Co₀.₈Ta₀.₂ (room temperature) — ML-estimated second-order elastic constant C44: 102 GPa